Estimates only: a machine-learned model predicted what each named method would give, and no value below is a calculation or measurement. Some random noise has been added.

Within ML-predicted HSE, the pair binding energy (positive means attraction) for neutral defects for the Si-Pd pair (Si_P–Pd_In) in zinc blende indium phosphide (F-43m, #216) comes to about 0.8 eV.
The value we adopt for the ML-predicted r²SCAN segregation energy (energy change on moving the dopant from inside the semiconductor to its most stable interface site) of Sn occupying one Ge site at the buried interface of Y5Ge3-covered Ge(111) (remark: an idealized interface) is -0.3 eV.
For reference, the ML-predicted HSE E$_b$ for neutral pair from neutral constituents (positive if bound) for a Sr–Zn defect pair (Sr$_{\mathrm{Ge}}$–Zn$_{\mathrm{i}}$) in diamond-cubic Ge (Fd-3m, cubic) is 2.8 eV.
The ML-predicted r²SCAN+rVV10 relaxed film-substrate work of separation for W(110) deposited over 7.9e14 B atoms per square centimetre on TiN(110) (remark: this method has passed no lab check, and failed one on pairs that react) is about 4.2 J/m2.
Q: What is the ML-predicted HSE complex binding energy (neutral pair from neutral constituents, positive if bound) for the (Mo_i + B_i) complex in diamond cubic silicon? A: 1.9 eV.
Applied to an interstitial platinum atom complexed with sulfur replacing silicon in zinc-blende SiGe (atomically ordered alloy), ML-predicted HSE gives the binding energy Eb for neutral defects (positive if bound) as 1.0 eV.
In the ML-predicted HSE description of the vacancy-centred BV cluster in diamond-cubic Ge after capturing the H_i defect, the interstitial trapping energy (energy before capture minus energy after, neutral charge states throughout) is 3.1 eV.
If you need the work of separation (relaxed separated slabs minus the joined interface, per unit area, with the impurity on its preferred side) for a film of RuAl(110) on YOF(0001) with 8.1e14 Mg atoms per square centimetre at the interface (remark: not checked against measurements), ML-predicted r²SCAN gives 0.7 J/m2.
Going by ML-predicted r²SCAN+rVV10, the relaxed work of separation (impurity left on the energetically preferred surface) for Co(0001)/La2SiO5(100) with an amount of F equivalent to 1/3 ML between film and substrate (remark: this method failed a lab check: a work of adhesion's change between two substrates) should be 0.8 J/m2.
ML-predicted HSE neutral binding energy (referenced to the two isolated neutral defects, positive if pairing is favoured) for an adsorbed Ta atom as a nearest neighbour of O occupying one S site in 1L-WS2: about 1.14 eV.
For interstitial Cu next to interstitial O in BN (F-43m), the pair binding energy (energy cost of separating the pair) for neutral defects expected from ML-predicted HSE is 3.49 eV.
Our ML-predicted HSE estimate of the overall cluster binding energy (all species neutral, positive when more stable than the fully separated parts) for a complex of one vacancy and three Zn and one As on adjoining lattice sites in α-germanium is 4.5 eV.
The ML-predicted r²SCAN+rVV10 value of the relaxed separation work for an interface holding S impurities at 7.0e14 cm⁻² between Os(0001) and ZnO(10-10) (remark: this method failed a lab check: a work of adhesion's change between two substrates) is 0.5 J/m2.
If ML-predicted HSE is used for Ti at a site normally held by W as a nearest neighbour of the Sb-on-Se substitution in 1L-WSe2, the resulting defect binding energy (pair and separate parts all uncharged, positive means bound) is 0.8 eV.
Question: For a vacancy of O next to Be on Sr's site in tetragonal SrTiO3 (I4/mcm), what is the binding energy (positive if bound) for neutral pair from neutral constituents in ML-predicted HSE? Answer: 0.6 eV.
Density functional theory with ML-predicted HSE puts the complex binding energy (positive = bound) for neutral pair from neutral constituents for F on As's site next to interstitial Ag in zinc-blende AlAs (F-43m) at 1.5 eV.
